Surrogate-model predictions

Q: What does ML-r2SCAN+rVV10 give for Al(001) on ZrN(110) (rock salt structure) (remark: this method has passed no lab check, and failed one on pairs that react)?
A: The interfacial cleavage energy is 2.98 J/m².